Estimates for ideal, clean interfaces

Pm3̄m LuMg (111) deposited on R3̄m Bi₂Te₃ (0001) by ML-estimated r2SCAN+rVV10 (remark: this method failed a lab check: work of separation) => work of separation 2.48 J/m²
P2₁2₁2 Pd₇Se₄ (010) deposited on Pm3̄m SrHg (100) by ML-estimated r2SCAN+rVV10 => work of separation 2.7 J/m²